At the ML-r2SCAN meta-GGA level, PtSi3P4 in I-42m, #121 shows an electron effective mass m* of 0.4 m₀.

According to ML-r2SCAN meta-GGA, Au and Ta on each other's sites in AuTaO4 in P-3 (charge: 0) has a defect formation energy E_form of a closely spaced antisite pair of 2.9 eV.

At the ML-r2SCAN+U level, V2TaScO6 in R3, #146 shows a heat of formation of -3.0 eV per atom.

At the ML-r2SCAN+rVV10 level, the Pd(111)–LaGaO3(120) interface (remark: this method failed a lab check) shows a W_sep of 1.4 J m-2.

According to ML-r2SCAN meta-GGA, NbPd in P4/nmm, #129 has a bulk modulus of 200 GPa.

According to ML-r2SCAN meta-GGA, Ir2RhNi2 in Immm, #71 has a plasma frequency ωp of 5.5 eV.

At the ML-r2SCAN+rVV10 with HSE06 band edges level, the Au(001)–AlN(11−20) interface shows an n-type SBH of 3.3 eV.

At the ML-r2SCAN meta-GGA level, Ta3NaO5F in Immm, #71 shows a bulk modulus of 190 GPa.

According to ML-r2SCAN meta-GGA, Hg-doped Ta at 900 K has a grain-boundary segregation free energy ΔG_seg of -0.5 eV.

According to ML-HSE06 hybrid DFT, amorphous As68Te32 (remark: a learned potential made the glass) has an estimated electronic band gap ignoring tail states of 1.4 eV.

At the ML model of a dielectric-dependent hybrid with spin–orbit coupling level, the interface of PbHf0.5Sn0.5O3 with CaZrO3 on SrSnO3(001) (remark: this method failed a lab check) shows a CBO (CaZrO3 relative to PbHf0.5Sn0.5O3) of 1.7 eV.

According to ML-r2SCAN meta-GGA, Ga2Mg2Ca in I4/mmm, #139 has a plasma frequency ωp of 5.3 eV.

At the ML-r2SCAN meta-GGA level, amorphous Al0.48Si0.36La0.16O1.68 (remark: a learned potential made the glass) shows a formation energy per atom of -3.2 eV per atom.

At the ML-r2SCAN meta-GGA level, Lu3Bi5O12 in Ia-3d shows an average lattice thermal conductivity κL at 300 K without isotope scattering (Boltzmann transport equation, r2SCAN) of 1.1 W/mK.

According to ML-r2SCAN+U+rVV10, Ce2CsCl6 in C2, #5 has a hole effective mass mh* of 21 m₀.

At the ML-r2SCAN with hybrid band edges level, amorphous Sr0.7Zr0.3O1.3 on GaN (remark: a learned potential made the glass; this method failed a lab check) shows a CBO (Sr0.7Zr0.3O1.3 relative to GaN) of 1.5 eV.

According to ML-r2SCAN meta-GGA, the (10-10) surface of Ti5Sb3P in P63/mcm has an electron work function of 4.4 eV.

According to ML-r2SCAN meta-GGA, Pd3V5NaS12 in P-43m, #215 has a plasma frequency ωp of 1.2 eV.

According to ML-r2SCAN+rVV10 with HSE06 band edges, a Sb dopant on a Te site in BaTeS3 in Pnma, #62 (remark: further charges may be stable) has a (0/−) CTL above the VBM of 0.9 eV.

According to ML-r2SCAN+rVV10 with HSE06 band edges, Bi2Se3(0001) (R-3m) deposited on B6As(10-11) (R-3m) has a VBO (Bi2Se3 relative to B6As) of 1.2 eV.

According to ML-HSE06 hybrid DFT, Al8BeZn3O16 in P6_3mc, #186 has an estimated band-gap energy of 6.4 eV.

According to ML-r2SCAN meta-GGA, Ba2ScCu2Ag in P1 has a heat of formation of -0.1 eV per atom.

According to an ML model of a dielectric-dependent hybrid with spin–orbit coupling, the interface of La0.5Bi0.5Al0.75Sc0.25O3 with YInO3 on SrTiO3(001) (remark: this method failed a lab check) has a CBO (YInO3 relative to La0.5Bi0.5Al0.75Sc0.25O3) of 0.6 eV.

At the ML-r2SCAN+rVV10 level, 1L-GaSe/NiSi2(110) shows a rigid work of separation of 0.3 J m-2.